Approximate values from a learned model (not first-principles results).

Within ML-r²SCAN, Co<sub>3</sub>Ti deposited on a-HfSiO<sub>4</sub> (remark: a learned potential made the glass) is found to have an unrelaxed W<sub>sep</sub> of 1.84 J/m^2.
the rhombohedral BaBiIrRh (10-11) surface (R-3m) was studied in ML-r2SCAN+rVV10, where its specific surface energy equals 0.95 J/m^2.
Within ML-r²SCAN, Ti alloyed with Zr (T = 700 K) is found to have a ΔG<sub>seg</sub> at grain boundaries of -0.16 eV.
Within ML-HSE06, tetragonal La<sub>15</sub>ScV<sub>16</sub>O<sub>64</sub> (I-4m2) is found to have a predicted bandgap of 4.81 eV.
Within ML-r²SCAN, cubic Ra<sub>2</sub>AuTaO<sub>6</sub> (Fm-3m) is found to have a hole effective mass of 1.12 mₑ.
the monoclinic Y<sub>2</sub>NiF<sub>8</sub> (100) surface (C2/m) (from the bulk band edges) was studied in ML-HSE06, where its IP equals 9.51 eV.
Within ML-r²SCAN, orthorhombic ScZrNi<sub>2</sub> (Pmma) is found to have a heat of formation of -0.42 eV per atom.
the rhombohedral Bi<sub>3</sub>ISe<sub>6</sub> (2-1-13) surface (R3) was studied in ML-r2SCAN+rVV10, where its specific surface energy equals 0.30 J/m^2.
In0.5625Ga0.4375As/In0.25Al0.25Ga0.5As on GaAs(001) was studied in ML-HSE06+SOC (remark: this method failed a lab check), where its conduction band offset ΔE<sub>c</sub> (positive if lower in In<sub>0.5625</sub>Ga<sub>0.4375</sub>As) equals 0.45 eV.
Within ML-r2SCAN+U+rVV10, monoclinic RuICl<sub>5</sub> (C2/c) is found to have a predicted bandgap of 0.66 eV.
Within an ML model of a dielectric-dependent hybrid+SOC, an YAlO<sub>3</sub>/NaSbO<sub>3</sub> heterostructure on a (001) K<sub>0.5</sub>Ag<sub>0.5</sub>NbO<sub>3</sub> substrate (remark: this method failed a lab check) is found to have a valence band offset ΔE<sub>v</sub> (positive if lower in NaSbO<sub>3</sub>) of 0.47 eV.
orthorhombic CaSnN2 (No. 26) was studied in ML-r²SCAN, where its predicted bandgap equals 1.16 eV.
Within an ML model of a dielectric-dependent hybrid+SOC, β-Al0.75Ga1.25O3/β-Al0.75In0.5Ga0.75O3 on β-AlGaO3(001) (remark: this method failed a lab check) is found to have a conduction band offset ΔE<sub>c</sub> (positive if lower in β-Al<sub>0.75</sub>Ga<sub>1.25</sub>O<sub>3</sub>) of -0.75 eV.
Within ML-r2SCAN+rVV10 with HSE06 band edges, Pm-3n V3Sn(100) on P3121 GeO2(10-11) (remark: this method failed a lab check) is found to have an n-SBH of 0.40 eV.
Within ML-r2SCAN+rVV10 with HSE06 band edges, ML ZrSe<sub>3</sub> supported on TaS<sub>2</sub> (remark: this method failed a lab check) is found to have an n-SBH of 1.10 eV.
Within ML-r2SCAN+D4, the tetragonal Sr<sub>2</sub>P (001) surface (I-42d) is found to have an electron work function of 2.57 eV.
monoclinic LaNi<sub>3</sub>ZnAl (P2/m) was studied in ML-r²SCAN, where its shear modulus of elasticity equals 51 GPa.
Ti16V7SiTe40 (P-1) was studied in ML-r2SCAN+U, where its heat of formation equals -0.72 eV per atom.
Within ML-r2SCAN+rVV10, orthorhombic DyNiB<sub>2</sub> (Cmcm) is found to have a shear modulus of elasticity of 122 GPa.
Ca<sub>2</sub>SiO<sub>4</sub> (010) with a CrBr<sub>3</sub> (0001) overlayer was studied in ML-r2SCAN+rVV10 with HSE06 band edges, where its valence band offset ΔE<sub>v</sub> (positive if lower in Ca<sub>2</sub>SiO<sub>4</sub>) equals -0.88 eV.
Within ML-r²SCAN, orthorhombic La<sub>2</sub>ThS<sub>5</sub> (Pnma) is found to have a static dielectric constant of 19.3.
Within ML-r²SCAN, the (110) surface of Pd9PtBi2 (P4/mmm) is found to have an electron work function of 4.53 eV.
Within ML-r²SCAN, Sc2Ti6Al3Te10Pd (Cm) is found to have a predicted bandgap of 0.00 eV.
a β-(Al<sub>x</sub>In<sub>1−x</sub>)<sub>2</sub>O<sub>3</sub> (x = 0.75)/β-Ga<sub>2</sub>O<sub>3</sub> heterostructure on a (001) β-Al<sub>0.25</sub>In<sub>0.25</sub>Ga<sub>1.5</sub>O<sub>3</sub> substrate was studied in an ML model of a dielectric-dependent hybrid+SOC (remark: this method failed a lab check), where its conduction band offset ΔE<sub>c</sub> (positive if lower in β-Al<sub>1.5</sub>In<sub>0.5</sub>O<sub>3</sub>) equals -0.83 eV.
Within ML-r2SCAN+rVV10 with HSE06 band edges, AgAlSe<sub>2</sub> (101) contacted by Al (100) (remark: this method failed a lab check) is found to have an n-SBH of 0.76 eV.
Within ML-r²SCAN, BaErZn8Ga2 (Pma2) is found to have a heat of formation of -0.29 eV per atom.
Within ML-HSE06, langbeinite-type Tl<sub>2</sub>Mg<sub>2</sub>(MoO<sub>4</sub>)<sub>3</sub> is found to have an ion-clamped dielectric constant of 3.36.
Within ML-RPBE, the (101) surface of TiNi2Te2 (Pnma) is found to have a RPBE-calculated hydrogen adsorption energy ΔE_H* of -0.15 eV.
Within ML-r²SCAN, amorphous Al46La37Si17 oxide (remark: a learned potential made the glass) is found to have a ΔE<sub>form</sub> of -3.35 eV per atom.
A neutral silver monovacancy in orthorhombic CaAgGa<sub>2</sub> (Cmcm) (Ag-rich regime) was studied in ML-r²SCAN, where its E<sub>form</sub> equals 1.03 eV.
Within ML-r2SCAN+rVV10, monoclinic MgZnGaSbN<sub>4</sub> (Cm) is found to have a CBM effective mass of 0.186 mₑ.
tetragonal GaLaPt4YZn3 (P-4m2, #115) was studied in ML-r²SCAN, where its heat of formation equals -0.89 eV per atom.